Machine-learning estimates, not calculations

ML-estimated r²SCAN+rVV10 gives ZrMo2(111)/NdMg2(111) an interface separation energy of 3.3 J/m².

ML-estimated r²SCAN+rVV10 gives ScAl3C3(0001)/zinc gallate (111) an interface separation energy of 4.2 J/m².

ML-estimated r²SCAN+rVV10 gives PtSn2(110)/PdCu3(110) an interface separation energy of 2.5 J/m².

ML-estimated r²SCAN+rVV10 predicts that AlB2-type yttrium disilicide (10-10)/bismuth metasilicate (100) (remark: this method failed a lab check: work of separation) has an interface separation energy of 1.9 J/m².

ML-estimated r²SCAN+rVV10 predicts that Os(0001) on ReB2(10−10) (rhenium diboride structure) (remark: this method has passed no lab check, and failed one on pairs that react) has a work of interfacial separation per unit area of 5.2 J/m².

ML-estimated r²SCAN+rVV10 predicts that B13C2(01-12)/indium nitride (10-10) (remark: this method failed a lab check: work of separation) has an interface separation energy of 3.1 J/m².

ML-estimated r²SCAN+rVV10 predicts that silver metasilicate (001)/sodium selenide (110) has an interface separation energy of 1.5 J/m².

ML-estimated r²SCAN+rVV10 gives praseodymium hexaboride (111)/yttrium phosphate (110) (remark: this method failed a lab check: work of separation) an interface separation energy of 1 J/m².

ML-estimated r²SCAN+rVV10 predicts that Mo3Ge(110)/HoHg(110) has an interface separation energy of 3.3 J/m².

ML-estimated r²SCAN+rVV10 predicts that SrNb4O6(001)/Cu2ZnGeTe4(001) (remark: this method failed a lab check: work of separation) has an interface separation energy of 1.5 J/m².

ML-estimated r²SCAN+rVV10 gives Pa-3 SrN2O6(100) on Fd-3m Si(100) an interface separation energy of 2.1 J/m².

ML-estimated r²SCAN+rVV10 predicts that Ni2In3(10-10)/dimolybdenum nitride (001) has an interface separation energy of 2.5 J/m².

ML-estimated r²SCAN+rVV10 predicts that BaNb4O6(001)/calcium pyroniobate (110) (remark: this method failed a lab check: work of separation) has an interface separation energy of 1.1 J/m².

ML-estimated r²SCAN+rVV10 predicts that SrSn(111)/ZrNi3(10-10) has an interface separation energy of 2.4 J/m².

ML-estimated r²SCAN+rVV10 gives NdPt2(100)/titanium aluminide (110) an interface separation energy of 3.6 J/m².

ML-estimated r²SCAN+rVV10 gives P63mc KSnAs(10-10) on P4/nmm AgLaOS(001) an interface separation energy of 1.2 J/m².

ML-estimated r²SCAN+rVV10 predicts that dihafnium sulfide (10-12)/PtSn(10-10) has an interface separation energy of 2.8 J/m².

ML-estimated r²SCAN+rVV10 gives molybdenum digermanide (100)/tungsten diselenide (0001) (remark: this method failed a lab check: work of separation) an interface separation energy of 0.4 J/m².

ML-estimated r²SCAN+rVV10 gives tantalum hemicarbide (01-11)/Zr5Ge3(10-10) an interface separation energy of 3.6 J/m².

ML-estimated r²SCAN+rVV10 gives α-W(100)/cobalt(II) fluoride (100) (remark: this method failed a lab check: work of separation) an interface separation energy of 2.2 J/m².

ML-estimated r²SCAN+rVV10 predicts that Fd-3m LuRh2(110) on Pnnm Pd2B(101) has an interface separation energy of 3.7 J/m².

ML-estimated r²SCAN+rVV10 predicts that P-62m TaN(10-11) on Pnma PbBr2(001) (remark: this method failed a lab check: work of separation) has an interface separation energy of 1 J/m².

ML-estimated r²SCAN+rVV10 predicts that ScPd3(110)/magnesium aluminate (100) (remark: this method failed a lab check: work of separation) has an interface separation energy of 2.6 J/m².

ML-estimated r²SCAN+rVV10 predicts that P63/mmc Zr(0001) on Pm-3m FeCo(110) has an interface separation energy of 4.5 J/m².